## SiC2N4(110)/LaAsTe(101) heterojunction
ML-r2SCAN+rVV10 with HSE06 band edges results
valence-band offset (SiC2N4 minus LaAsTe): -2.63 eV

## Cs8Rb4In2Ga4S15 (P-1, No. 2)
ML-r2SCAN+rVV10 results
bulk modulus B0: 20.2 GPa

## MgSe (C2/m), Mg migration by the interstitial mechanism, charge: 2, path: the easiest
ML-HSE06 on a learned potential's paths results
migration barrier: 0.60 eV

## ZnGa2O4(110)/WSe2(0001) heterojunction
ML-r2SCAN+rVV10 with HSE06 band edges results
valence-band offset (ZnGa2O4 minus WSe2): -3.13 eV

## YF3(101)/SiS2(010) heterojunction
ML-r2SCAN+rVV10 with HSE06 band edges results
valence-band offset (YF3 minus SiS2): -3.97 eV

## NbMo2Tc3 (R3m, No. 160)
ML-DFT (r2SCAN) results
bare plasma frequency ωpl: 5.58 eV

## Zn0.1875Mg0.8125S0.5625Se0.4375/Al0.375In0.625As heterojunction, (110) orientation, at the in-plane lattice constant of GaAs
ML-HSE06 + SOC results
remark: this method failed a lab check
conduction-band offset (In0.625Al0.375As minus Zn0.1875Mg0.8125S0.5625Se0.4375): -0.45 eV

## ThP2Se6 (P42/m, No. 84)
ML-r2SCAN+rVV10 results
modulus of rigidity: 10.2 GPa

## SrPd2F8 (P21212)
ML-GW (G₀W₀@r2SCAN) results
estimated band gap: 3.27 eV

## amorphous SiO2/HfO2 with an oxide layer of 75% Pm and 25% Cs
ML-DFT (r2SCAN) results
remark: a learned potential made the glass; this method failed a lab check; the HfO2 is largely crystalline
ΔVth: -0.868 V

## ordered Mg2.25Zn0.75Sc4Co2(10-1) surface (C2/m, No. 12)
ML-DFT (r2SCAN) results
work function: 3.24 eV

## RaZnO2 (Pnma, No. 62), zinc vacancy diffusion, ion charge: 2, path: the easiest
ML-r2SCAN on a learned potential's paths results
migration barrier: 1.74 eV

## Ti8Pd(12-32) surface (R-3, No. 148)
ML-DFT (r2SCAN) results
work function: 3.69 eV

## sodium beryllate (Na2BeO2) (Ibam, No. 72)
ML-DFT (r2SCAN) results
average electron effective mass: 0.47 m_0

## CdNi(SeO4)2 (R-3, No. 148)
ML-hybrid DFT (HSE06) results
estimated band gap: 4.13 eV

## SbAsO5 (I-42d, No. 122)
ML-DFT (r2SCAN) results
remark: without LO-TO splitting
highest Γ-point phonon frequency: 943 cm-1

## non-crystalline Si–La–O–N (29.2 at.% Si, 6.4 at.% La, 57.3 at.% O and 7.1 at.% N)
ML-DFT (r2SCAN) results
remark: a learned potential made the glass
formation energy per atom: -2.82 eV/atom

## non-crystalline Si–Y–Al–O–N (30.4 at.% Si, 8.4 at.% Y, 5.3 at.% Al, 5 at.% O and 50.9 at.% N)
ML-r2SCAN with HSE06's shift results
remark: a learned potential made the glass; this method failed a lab check
estimated Tauc optical gap: 4.16 eV

## MgSiP2 (I-42d), V on Mg's site
ML-r2SCAN with HSE06 band edges results
remark: further charges may be stable
ε(+1/0) − Ev: 1.01 eV

## a-SiO2/a-HfO2 heterostructure with a ternary oxide interlayer of 50 cation% Ho and 50 cation% Y
ML-DFT (r2SCAN) results
remark: a learned potential made the glass; this method failed a lab check; the HfO2 is largely crystalline
ΔVth: -0.366 V

## Pd(100) covered by LiOH(001)
ML-r2SCAN+rVV10 results
remark: this method failed a lab check
work of separation W_sep: 0.72 J/m^2

## Rb3IO5(001) surface (Cmcm, No. 63), from the bulk band edges
ML-hybrid DFT (HSE06) results
ionization energy: 5.05 eV

## TiScZr2N4 (Imma, No. 74)
ML-DFT (r2SCAN) results
estimated band gap: 0.00 eV

## Mn2FeSi6 (Cmmm, No. 65)
ML-r2SCAN, quasi-harmonic to first order results
αV/3 at room temperature (r2SCAN): 8.4 10⁻⁶/K

## Cs2PbSn (Ibca, No. 73)
ML-r2SCAN+rVV10 results
hole mass: 1.11 m_0

## Ac3Be22H3C5N18 (P21/m, No. 11)
ML-DFT (r2SCAN) results
modulus of rigidity: 112 GPa

## MnZrSb2O8 (P1), (100) surface, from the bulk band edges
ML-hybrid DFT (HSE06) results
ionization energy: 6.96 eV

## monolayer WS2 on Hf(0001)
ML-r2SCAN+rVV10 results
unrelaxed work of separation W_sep: 2.57 J/m^2

## Gd2Mo2O7(110) surface (I41/a, No. 88)
ML-r2SCAN+U results
ionization energy: 4.00 eV

## silver thiogallate (AgGaS2) (I-42d, No. 122), silver interstitial (Ag_i), in the growth that favours it most
ML-r2SCAN with HSE06 band edges results
remark: further charges may be stable
E_form (EF at midgap): 1.27 eV

## PtV2S7 (C2/m, No. 12), diffusion of interstitial vanadium, path: the easiest
ML-r2SCAN on a learned potential's paths results
migration barrier: 1.02 eV

## Cs2BeO2 (P21/c), (10-1) surface
ML-DFT (r2SCAN) results
surface formation energy: 0.21 J/m^2